Machine-learning estimates (not calculations).

With ML-RPBE, we obtain for the (001) surface of Ti18Al2SiC8N4 (P21) an E$_{ads}$(N) from RPBE of -2.3 eV.
Calculations on the (114) surface of Mn5Ca2In (I4/mmm) with ML-RPBE yield an E$_{ads}$(H) from RPBE of -0.7 eV.
With ML-RPBE, we obtain for the tetragonal La-Sc-Cu compound LaSc$_2$Cu (001) surface (P4/mmm, tetragonal) an E$_{ads}$(O) from RPBE of -3.0 eV.
Calculations on the tetragonal Mg-In-Sn compound Mg$_6$InSn (100) surface (P4/mmm, tetragonal) with an ML model of the study of adsorption in HSE06+D4 (starting from r2SCAN's structures) yield a S adsorption energy (HSE06+D4) of -2.2 eV.
Calculations on the tetragonal Sr-Zn compound Sr$_4$Zn (001) surface (I4/mmm, tetragonal) with ML-RPBE yield an E$_{ads}$(S) from RPBE of -3.0 eV.
Calculations on the monoclinic titanium tungsten nitride Ti$_3$WN$_6$ (001) surface (C2/m, monoclinic) with an ML model of the study of adsorption in HSE06 (starting from r2SCAN's structures) yield a H adsorption energy (HSE06) of -0.8 eV.
Calculations on the orthorhombic Tb-Zn-Ga compound Tb$_2$Zn$_2$Ga$_3$ (021) surface (Cmcm, orthorhombic) with ML-RPBE yield an E$_{ads}$(N) from RPBE of -0.7 eV.
Calculations on the rhombohedral Al$_2$MgTeSeS$_2$ (01-18) surface (R3m, rhombohedral) with an ML model of the study of adsorption in HSE06 (starting from r2SCAN+rVV10's structures) yield a CO adsorption energy (HSE06) of -0.6 eV.
Calculations on the (110) surface of CdGeP2 (I-42d) with an ML model of the study of adsorption in HSE06 (starting from r2SCAN's structures) yield a S adsorption energy (HSE06) of -0.1 eV.
Calculations on the (001) surface of Zr3GaN (Cmcm) with an ML model of the study of adsorption in HSE06 (starting from r2SCAN's structures) yield a S adsorption energy (HSE06) of -3.8 eV.
Calculations on the orthorhombic Y$_4$SiSe$_3$ (010) surface (Cmmm, orthorhombic) with ML-RPBE yield a RPBE adsorption energy of OH of -1.2 eV.
With ML-DFT (r2SCAN), we obtain for the (11-3) surface of Ba2CrTcO6 (P21/c) a ΔE_CO* (r2SCAN) of -1.4 eV.
Calculations on the (001) surface of SrZn2Ge5C (P21/c) with ML-RPBE yield an E$_{ads}$(O) from RPBE of 0.0 eV.
Calculations on the tetragonal sodium phosphide NaP$_7$ (101) surface (I4$_1$/acd, tetragonal) with ML-DFT (r2SCAN) yield a r²SCAN adsorption energy of F of -0.4 eV.
With an ML model of the study of adsorption in HSE06 (starting from r2SCAN's structures), we obtain for the (100) surface of monoclinic scandium orthoborate (ScBO$_3$) (C2/m, monoclinic) a H adsorption energy (HSE06) of 1.9 eV.
With an ML model of the study of adsorption in HSE06+D4 (starting from r2SCAN+rVV10's structures), we obtain for the (113) surface of orthorhombic CdZnInOF5 (Cmm2) a HSE06-D4 adsorption energy of CO of -0.7 eV.
With ML-RPBE, we obtain for tetragonal Co2 Dy1 Si2(101) surface (I4/mmm) an E$_{ads}$(S) from RPBE of -2.4 eV.
Calculations on the cubic chromium boride Cr$_{23}$B$_6$ (111) surface (Fm-3m, cubic) with an ML model of the study of adsorption in HSE06 (starting from r2SCAN's structures) yield a CH$_3$ adsorption energy (HSE06) of -0.4 eV.
Calculations on the tetragonal Li-Au compound LiAu$_3$ (001) surface (I4/mmm, tetragonal) with an ML model of the study of adsorption in HSE06+D4 (starting from r2SCAN's structures) yield a S adsorption energy (HSE06+D4) of -0.8 eV.
Calculations on the hexagonal Co-Ir compound Co$_3$Ir (0001) surface (P6$_3$/mmc, hexagonal) with an ML model of the study of adsorption in HSE06+D4 (starting from r2SCAN's structures) yield an O adsorption energy (HSE06+D4) of -0.1 eV.
Calculations on the (10-2) surface of NaMn2Se4 (P1) with ML-RPBE yield an E$_{ads}$(H) from RPBE of 0.2 eV.
Calculations on the orthorhombic Sr-Ti-Al-Mo compound Sr$_3$Ti$_2$Al$_4$Mo (110) surface (Immm, orthorhombic) with ML-RPBE yield a RPBE adsorption energy of OH of -1.8 eV.
With an ML model of the study of adsorption in HSE06+D4 (starting from r2SCAN+rVV10's structures), we obtain for the tetragonal cobalt iridium arsenide CoIr$_6$As (112) surface (P4/mmm, tetragonal) a S adsorption energy (HSE06+D4) of -2.2 eV.
Calculations on the tetragonal erbium titanium silicide Er$_2$Ti$_3$Si$_4$ (001) surface (P4$_1$2$_1$2, tetragonal) with ML-RPBE yield a RPBE adsorption energy of HCOO of -3.4 eV.